Surrogate-model predictions for real and hypothetical materials:

| formula | method | remark | formation energy [eV per atom] |
|---|---|---|---|
| amorphous Ge24Se53Te23 | ML-r²SCAN+rVV10 | a learned potential made the glass | -0.10 |
| a-Ta0.84Al0.16O1.24N0.73 | ML-r²SCAN+rVV10 | a learned potential made the glass | -2.36 |
| a-Ge45P4Te51 (at.%) | ML-r²SCAN+rVV10 | a learned potential made the glass | 0.08 |
| amorphous La59Si19Ca16Al6 oxide | ML-r²SCAN+rVV10 | a learned potential made the glass | -3.53 |
| a-Zr41B43C16 (at.%, density 2.568 g/cm³) | ML-r²SCAN+rVV10 | a learned potential made the glass | -0.33 |
| a-Ta2O5–SiO2–HfO2 (41.8 mol% Ta2O5, 41.1 mol% SiO2, 17 mol% HfO2) | ML-r²SCAN+rVV10 | a learned potential made the glass | -3.07 |
| a-WO3–HfO2–GeO2–TiO2 (38 mol% WO3, 37 mol% HfO2, 14 mol% GeO2, 11 mol% TiO2) | ML-r²SCAN+rVV10 | a learned potential made the glass | -2.74 |
| a-Al2O3–Ta2O5 (52 mol% Al2O3, 48 mol% Ta2O5) | ML-r²SCAN+rVV10 | a learned potential made the glass | -3.10 |
| a-Ca0.38Si0.38Al0.16B0.08O1.29N0.14 | ML-r²SCAN+rVV10 | a learned potential made the glass | -2.97 |
| a-HfO2–Al2O3–SiO2 (56.6 mol% HfO2, 15.6 mol% Al2O3, 27.7 mol% SiO2) | ML-r²SCAN+rVV10 | a learned potential made the glass | -3.40 |
| a-Ge57Se43 (at.%) | ML-r²SCAN+rVV10 | a learned potential made the glass | -0.06 |
| a-Ge12Sb25Se63 (at.%) | ML-r²SCAN+rVV10 | a learned potential made the glass | -0.19 |
| a-Al7B10Se83 (at.%) | ML-r²SCAN+rVV10 | a learned potential made the glass | -0.16 |
| a-Ge12Te32S56 (at.%) | ML-r²SCAN+rVV10 | a learned potential made the glass | -0.01 |
| a-Nb2O5–Al2O3–P2O5 (36 mol% Nb2O5, 32 mol% Al2O3, 32 mol% P2O5) | ML-r²SCAN+rVV10 | a learned potential made the glass | -2.83 |
| a-W58Si23P19 (at.%) | ML-r2SCAN | a learned potential made the glass | 0.07 |
| a-Ge15B7N78 (at.%) | ML-r2SCAN | a learned potential made the glass | -0.24 |
| amorphous Fe49Ni28B19Al4 | ML-r2SCAN | a learned potential made the glass | -0.04 |
| a-Nb51P28Se21 (at.%) | ML-r²SCAN+rVV10 | a learned potential made the glass | -0.70 |
| a-CaO–WO3–ZrO2 (62 mol% CaO, 23 mol% WO3, 15 mol% ZrO2) | ML-r²SCAN+rVV10 | a learned potential made the glass | -3.05 |
| a-As27Se33S40 (at.%) | ML-r²SCAN+rVV10 | a learned potential made the glass | 0.01 |
| a-Al2O3–HfO2–ZrO2 (28.2 mol% Al2O3, 35.9 mol% HfO2, 35.9 mol% ZrO2) | ML-r²SCAN+rVV10 | a learned potential made the glass | -3.50 |
| amorphous Fe72Hf17B11 alloy (at.%) | ML-r2SCAN | a learned potential made the glass | 0.01 |
| a-GeO2–SiO2–WO3–ZnO (41 mol% GeO2, 29 mol% SiO2, 18 mol% WO3, 12 mol% ZnO) | ML-r²SCAN+rVV10 | a learned potential made the glass | -2.15 |